# Approximate values from a learned model for materials that may not exist (not simulated directly)

[ML-r2SCAN+rVV10] F2O2Zn [P2/c, monoclinic]: hole mass = 16.1 mₑ
[an ML model of the study of adsorption in HSE06+D4 (starting from r2SCAN's structures)] NbRu [R-3m], (10-14) surface: Cl adsorption energy (HSE06+D4) = -2.57 eV
[ML-DFT (r2SCAN)] CsHf3N4 [P-6m2], (20-21) surface: surface formation energy = 0.98 J/m2
[ML-DFT (r2SCAN)] ordered SrSiTe1.5S1.5 [P-4, tetragonal]: shear modulus μ = 13.7 GPa
[ML-DFT (r2SCAN)] Al9Ca8Cu16Mg35 [Immm, orthorhombic]: bulk modulus B = 52 GPa
[ML-DFT (r2SCAN)] NiCa electrode on ZrO2 (remark: a learned potential made the glass): unrelaxed work of separation = 2.77 J/m2
[ML-DFT (r2SCAN)] AlNi3Ti2 [Cmmm, orthorhombic], Ni–Ti exchange defect, charge: 0: formation energy of a close antisite pair = 0.90 eV
[ML-r2SCAN with hybrid band edges] In0.6Y0.4O0.91N0.39 gate dielectric on GaN (remark: a learned potential made the glass; this method failed a lab check): conduction band offset (insulator relative to the semiconductor) = -0.99 eV
[ML-DFT (r2SCAN)] Ag2Al2Zn [P21/c, monoclinic], (010) face: surface formation energy = 0.90 J/m2
[ML-r2SCAN with hybrid band edges] SiO2 gate dielectric on Ge7Sn (remark: a learned potential made the glass; this method failed a lab check): conduction band offset (insulator relative to the semiconductor) = 4.55 eV
[ML-r2SCAN+rVV10 on a learned potential's paths] ordered Mg0.5Zn0.5Se [P-4m2, tetragonal], Mg vacancy hopping, ion charge: 2, path: the easiest: migration energy barrier = 0.83 eV
[ML-DFT (r2SCAN)] LaIr2/GaN (10-10): interfacial energy per unit area (γ_int) = 1.14 J/m2
[ML-r2SCAN with HSE06 band edges] CoSn2/AlN (0001) (remark: this method failed a lab check): Φ_Bn = 1.98 eV
[ML-r2SCAN with HSE06 band edges] Pd3B/InP (001) (remark: this method failed a lab check): Φ_Bn = 0.42 eV
[ML-DFT-PBEsol] Ag3Ba6Ge5 [Cm, monoclinic]: ΔH_f = -0.50 eV atom⁻¹
[ML-DFT (r2SCAN)] Ni2LaC5 [Cmcm]: bulk resistivity at room temperature = 34.9 uOhm cm